# Values estimated by a neural network for possibly hypothetical materials

formula & space group & functional & absorption threshold for vertical transitions at α = 1 μm⁻¹ [eV] \\
\hline
KTe2Zn & No. 142 & ML-r²SCAN shifted to the HSE06 gap & 1.77 \\
P2Se6Sn2 & No. 148 & ML-r²SCAN+rVV10 shifted to the HSE06 gap & 1.72 \\
As2H21RuC21O12 & No. 9 & ML-r²SCAN+rVV10 shifted to the HSE06 gap & 2.68 \\
Sr12H4BrN6Cl & P21 & ML-r²SCAN shifted to the HSE06 gap & 2.80 \\
Ge2N3Na & No. 36 & ML-r²SCAN+rVV10 shifted to the HSE06 gap & 4.20 \\
AgO4Si & No. 2 & ML-r²SCAN shifted to the HSE06 gap & 2.15 \\
Mn3MoAs6Te2O24 & P1 & ML-r²SCAN+U shifted to the HSE06 gap & 2.59 \\
Cs2SrU2O7 & I4/mmm & ML-r²SCAN shifted to the HSE06 gap & 5.02 \\
C14H14O3 & C2/m & ML-r²SCAN+rVV10 shifted to the HSE06 gap & 4.07 \\
F6Rb3Yb & No. 166 & ML-r²SCAN shifted to the HSE06 gap & 8.46 \\
Br2Cl4Cs2Sn & No. 8 & ML-r²SCAN+rVV10 shifted to the HSE06 gap & 3.62 \\
FrMnHP3O10 & C2 & ML-r²SCAN+U shifted to the HSE06 gap & 3.30 \\
AgNaS4Y2 & No. 10 & ML-r²SCAN+rVV10 shifted to the HSE06 gap & 3.41 \\
BaCaZrSnO6 & F-43m & ML-r²SCAN shifted to the HSE06 gap & 6.05 \\
YIn3Br6 & P21/c & ML-r²SCAN+rVV10 shifted to the HSE06 gap & 3.51 \\
GeLi2PbS4 & No. 121 & ML-r²SCAN shifted to the HSE06 gap & 3.04 \\
C9H6I2OS2 & No. 2 & ML-r²SCAN+rVV10 shifted to the HSE06 gap & 2.48 \\
Cs2S2SeSi & No. 12 & ML-r²SCAN+rVV10 shifted to the HSE06 gap & 4.08 \\
C13H16P & No. 12 & ML-r²SCAN+rVV10 shifted to the HSE06 gap & 4.28 \\
BeFe2Tc2P5O20 & P4/mmm & ML-r²SCAN+U shifted to the HSE06 gap & 2.42 \\
IrPdSn2Ta2 & No. 122 & ML-r²SCAN shifted to the HSE06 gap & 1.45 \\
As4Ba4Zr & No. 137 & ML-r²SCAN+rVV10 shifted to the HSE06 gap & 1.54 \\
C10H14N2O3 & P-1 & ML-r²SCAN+rVV10 shifted to the HSE06 gap & 4.16 \\
Ba3O4 & No. 139 & ML-r²SCAN shifted to the HSE06 gap & 3.68 \\